# Estimates from a network trained on simulations

At the ML-r²SCAN with spin–orbit coupling level, FLaO<sub>4</sub>ThZn (C2/c, No. 15) shows a VB spin-splitting coefficient α of 0.0000 eV Å.
At the ML-r²SCAN with spin–orbit coupling level, cubic Rb2KInH6 (Fm-3m, #225) shows a VB spin-splitting coefficient α of 0.0000 eV Å.
At the ML-r²SCAN with spin–orbit coupling level, Al<sub>4</sub>Cs<sub>7</sub>F<sub>20</sub>Fr (Pc, No. 7) shows a VB spin-splitting coefficient α of 0.0780 eV Å.
At the ML-r²SCAN with spin–orbit coupling level, C<sub>8</sub>H<sub>6</sub>Br<sub>2</sub>CdN<sub>4</sub> (Pc, No. 7) shows a VB spin-splitting coefficient α of 0.1071 eV Å.
At the ML-r²SCAN with spin–orbit coupling level, C<sub>8</sub>H<sub>20</sub>AuClN<sub>4</sub>O<sub>2</sub> (C2/c, No. 15) shows a VB spin-splitting coefficient α of 0.0000 eV Å.
At the ML-r²SCAN with spin–orbit coupling level, AgK<sub>3</sub>S<sub>2</sub> (R-3c, No. 167) shows a VB spin-splitting coefficient α of 0.0000 eV Å.
At the ML-r²SCAN with spin–orbit coupling level, AcKO<sub>4</sub>Sn (I4mm, No. 107) shows a VB spin-splitting coefficient α of 0.1488 eV Å.
According to ML-r²SCAN with spin–orbit coupling, Na2CaThF8 (I-4) has a VB spin-splitting coefficient α of 0.1085 eV Å.